Machine-learning estimates, not calculations

Within estimated r²SCAN+rVV10, a TiAlN₂(001) [rock salt (100)]/AlN(101̄0) junction (remark: this method failed a lab check: work of separation) is found to have a work of separation per unit area of 2.8 J/m².

Within estimated r²SCAN+rVV10, a Co₂MnGa(100)/LiPb(101̄1) junction is found to have a work of separation per unit area of 2.3 J/m².

Within estimated r²SCAN+rVV10, a Ti₂AlN(0001)/Hf₂Si(211) junction is found to have a work of separation per unit area of 4.3 J/m².

Within estimated r²SCAN+rVV10, a Nb₅Ge₃(110)/Mo₃Te₄(101̄1) junction is found to have a work of separation per unit area of 1.9 J/m².

a Co₂MnSi(111)/PtSn₂(111) junction was studied in estimated r²SCAN+rVV10, where its work of separation per unit area equals 2.7 J/m².

Fd-3m C(111) on R-3m NiCl2(0001) was studied in estimated r²SCAN+rVV10, where its work of separation per unit area equals 0.5 J/m².

Within estimated r²SCAN+rVV10, a Co₂Al₉(011)/6H SiC(0001)B junction (remark: this method failed a lab check: work of separation) is found to have a work of separation per unit area of 3.5 J/m².

Within estimated r²SCAN+rVV10, P6/mmm ThNi2(10-11) on Pm-3m HoHg(100) is found to have a work of separation per unit area of 2.8 J/m².

a NiTe₂(0001)/ScSe(100) junction was studied in estimated r²SCAN+rVV10, where its work of separation per unit area equals 1 J/m².

Within estimated r²SCAN+rVV10, a ThN(100)/AuI(001) junction (remark: this method failed a lab check: work of separation) is found to have a work of separation per unit area of 1.1 J/m².

a MnPd(110)/AcH₂(111) junction was studied in estimated r²SCAN+rVV10, where its work of separation per unit area equals 2 J/m².

P42/mnm SnO2(100) on Pbcm CaNb2O4(011) was studied in estimated r²SCAN+rVV10, where its work of separation per unit area equals 2.3 J/m².

Within estimated r²SCAN+rVV10, Pd(111) on a Ta-ended TaN(0001) (ε-TaN structure) substrate (remark: this method has passed no lab check, and failed one on pairs that react) is found to have an interface separation energy of 5.7 J/m².

Within estimated r²SCAN+rVV10, a Nb₃Pt(100)/AgTaF₆(001) junction (remark: this method failed a lab check: work of separation) is found to have a work of separation per unit area of 1.9 J/m².

Within estimated r²SCAN+rVV10, I41/amd Mo2N(101) on F-43m SiC(100) (remark: this method failed a lab check: work of separation) is found to have a work of separation per unit area of 6.1 J/m².

a β-Co(100)/Pt₆Si₅(001) junction was studied in estimated r²SCAN+rVV10, where its work of separation per unit area equals 4.4 J/m².